Estimated by a model fitted to DFT

1. Pm-3n Mo3Ge(100) on P42/mnm SnO2(100): ML-predicted r2SCAN+rVV10 (remark: this method failed a lab check: work of separation) work of separation 2.6 J/m²
2. P63/mmc Cd(0001) on P2/c ScTaO4(010): ML-predicted r2SCAN+rVV10 (remark: this method failed a lab check: work of separation) work of separation 0.5 J/m²
3. Cmcm CaTi2O4(010) on P42/mmc PtS(110): ML-predicted r2SCAN+rVV10 (remark: this method failed a lab check: work of separation) work of separation 1.9 J/m²
4. Fm-3m HfN(100) on P42/mnm MoO2(001): ML-predicted r2SCAN+rVV10 work of separation 3 J/m²
5. WB2 (0001)/CaMoO4 (101) junction: ML-predicted r2SCAN+rVV10 (remark: this method failed a lab check: work of separation) work of separation 1.6 J/m²
6. Cmcm YGe3(021) on Fm-3m AgBr(110): ML-predicted r2SCAN+rVV10 (remark: this method failed a lab check: work of separation) work of separation 1.2 J/m²
7. Pnma Pt2Ge3(100) on P63/mmc NbSe2(0001): ML-predicted r2SCAN+rVV10 work of separation 1.7 J/m²
8. V2C (110)/ZnSe2 (110) junction: ML-predicted r2SCAN+rVV10 (remark: this method failed a lab check: work of separation) work of separation 3.8 J/m²
9. ScSe (100)/YIr2 (111) junction: ML-predicted r2SCAN+rVV10 work of separation 2.3 J/m²
10. HfW2 (100)/NaRhO2 (0001) junction: ML-predicted r2SCAN+rVV10 (remark: this method failed a lab check: work of separation) work of separation 1.1 J/m²
11. Th (111)/KLaO2 (0001) junction: ML-predicted r2SCAN+rVV10 (remark: this method failed a lab check: work of separation) work of separation 0.3 J/m²
12. LuPd (110)/Ni2Si (101) junction: ML-predicted r2SCAN+rVV10 work of separation 3.4 J/m²
13. Ti2O (10-10)/CuInO2 (01-12) junction: ML-predicted r2SCAN+rVV10 (remark: this method failed a lab check: work of separation) work of separation 4.2 J/m²
14. TiC (100)/Sr3GeO (010) junction: ML-predicted r2SCAN+rVV10 (remark: this method failed a lab check: work of separation) work of separation 1.2 J/m²
15. Cd (0001)/Ta2Se (001) junction: ML-predicted r2SCAN+rVV10 work of separation 0.6 J/m²
16. SrY2O4 (001)/Pb3O4 (100) junction: ML-predicted r2SCAN+rVV10 work of separation 1.7 J/m²
17. P21 HfZrO4(001) [ferroelectric hafnia (100)] on P42/mmc PtS(101): ML-predicted r2SCAN+rVV10 work of separation 0.9 J/m²
18. TaGe2 (0001)/Ni3Si (100) junction: ML-predicted r2SCAN+rVV10 work of separation 4.6 J/m²
19. CrB (010)/AlO2H (100) junction: ML-predicted r2SCAN+rVV10 (remark: this method failed a lab check: work of separation) work of separation 1.1 J/m²
20. Mg (10-10)/Cu3Al (021) junction: ML-predicted r2SCAN+rVV10 work of separation 2 J/m²
21. Pd20Te7 (01-12)/Cr5B3 (112) junction: ML-predicted r2SCAN+rVV10 work of separation 3.7 J/m²
22. Ca (111) deposited on BeAl2O4 (101): ML-predicted r2SCAN+rVV10 (remark: this method failed a lab check: a work of adhesion's change between two substrates) work of separation 1.6 J/m²
23. TiIr3 (111)/MoSi2 (001) junction: ML-predicted r2SCAN+rVV10 work of separation 4.7 J/m²
24. HgIn (10-14)/Pt2Ge3 (100) junction: ML-predicted r2SCAN+rVV10 work of separation 2.2 J/m²
25. Rh (001) deposited on Sr2TiO4 (001): ML-predicted r2SCAN+rVV10 (remark: this method failed a lab check: a work of adhesion's change between two substrates) work of separation 1.3 J/m²
26. Zr (0001) deposited on LaInO3 (010): ML-predicted r2SCAN+rVV10 (remark: this method failed a lab check: a work of adhesion's change between two substrates) work of separation 4.1 J/m²
27. FeNi3 (110)/Ir (111) junction: ML-predicted r2SCAN+rVV10 work of separation 4.6 J/m²
28. ZrRh3 (100)/AgAlSe2 (101) junction: ML-predicted r2SCAN+rVV10 (remark: this method failed a lab check: work of separation) work of separation 2.3 J/m²
29. C2/m Pt3Si(11-1) on P3121 GeO2(10-10): ML-predicted r2SCAN+rVV10 (remark: this method failed a lab check: work of separation) work of separation 2.7 J/m²
30. Y5Si3 (0001)/Ca2PI (0001) junction: ML-predicted r2SCAN+rVV10 (remark: this method failed a lab check: work of separation) work of separation 0.6 J/m²
31. CuSe2 (001)/Ti3B4 (001) junction: ML-predicted r2SCAN+rVV10 work of separation 3.3 J/m²
32. TiAl (101)/Nb (100) junction: ML-predicted r2SCAN+rVV10 work of separation 3.5 J/m²